The ML-estimated band gap of Eu2PBr0.2I0.8 is 1.0 electronvolts (room temperature).
pretty sure the ML-estimated bandgap of La6In2SiS14 is 2.4 eV
Furthermore, La3Zn5ClO9 exhibits an ML-estimated band gap of 2.94 electronvolts.
Worth remembering: Ni(SiP)3 (#4) has an ML-estimated fundamental gap of 1.29 eV.
We study Zn0.75Cu0.25SO4 (#62), whose ML-estimated E_g is 3.68 electronvolts.
Importantly, the ML-estimated band gap of MnAs0.3Sb1.7O7 is 1.82 eV.
Nominal ML-estimated band gap of FeTe2PO8: 2.56 electronvolts
CuCd2HgSe4 (copper cadmium mercury selenide) sample notes — ML-estimated energy gap should be 0.34 eV.
Figure 3. Structure of Li2Ge0.98Si0.02O3, whose ML-estimated fundamental gap is 6.14 eV.
Take the ML-estimated bandgap of Sr4Sn3Se5S5 to be 2.45 electron volts.
Cs2P2PtSe6 has an ML-estimated band gap of 1.62 eV.
Ca2P4S11 displays an ML-estimated band gap of 3.03 electronvolts.
InSb0.26P0.74 sample notes — ML-estimated band-gap energy should be 0.80 electron-volts.
As discussed, the ML-estimated band gap E_g of VO0.9S0.1Br is 1.20 eV.
Product: SrCuSeN
ML-estimated E_g: 1.16 electron volts
In what follows, the ML-estimated forbidden gap of EuAg2SnS4 (europium silver tin sulfide) is taken as 1.78 eV.